crystal  space group  system  method  remark  result
GaP–InxGa1−xP (x = 0.8125) heterointerface on GaAs(001)  -  -  ML-HSE06+SOC  this method failed a lab check  valence band lineup (GaP measured from In0.8125Ga0.1875P) 0.06 eV
MnCr(PO4)2  No. 11  300 K  ML-r2SCAN+U  -  κL (isotopically pure) 10.8 W/(m K)